Surrogate-model predictions for materials that may not exist (not first-principles results).

We ran ML-DFT (r2SCAN) on Ga₆Au₅ (space group Immm) and found that its total DOS at the Fermi energy calculated with SOC is 0.316 per eV per atom.
When Sc₆PdSb₂ (space group P-62m) is calculated with ML-DFT (r2SCAN), the total DOS at the Fermi energy calculated with SOC is 0.68 per eV per atom.
We ran ML-DFT (r2SCAN) on Y₅Ir₂P (space group I4/mcm) and found that its total DOS at the Fermi energy calculated with SOC is 0.77 per eV per atom.
We ran ML-DFT (r2SCAN) on SrTa4O8 (space group R-3m) and found that its total DOS at the Fermi energy calculated with SOC is 0.231 per eV per atom.
When K₃Pt₄Cd₄ (space group I-43m) is calculated with ML-DFT (r2SCAN), the total DOS at the Fermi energy calculated with SOC is 0.312 per eV per atom.
When TaWIr2 (space group Cmmm) is calculated with ML-DFT (r2SCAN), the total DOS at the Fermi energy calculated with SOC is 0.641 per eV per atom.
When Ru2Pt6C (space group Fm-3m) is calculated with ML-DFT (r2SCAN), the total DOS at the Fermi energy calculated with SOC is 1.12 per eV per atom.
We ran ML-DFT (r2SCAN) on AcTiCrB₈ (space group Imma) and found that its total DOS at the Fermi energy calculated with SOC is 0.155 per eV per atom.